Rough figures, taken from calculations and perturbed at random

Calculations on substitutional Y on the Hf site and a single Ta atom replacing Hf side by side in polar orthorhombic HfO2 [Pca21] with approximate HSE06 yield a fixed-charge binding energy for Ta_Hf(+1) + Y_Hf(-1) → Ta_Hf–Y_Hf(0) of 0.55 eV.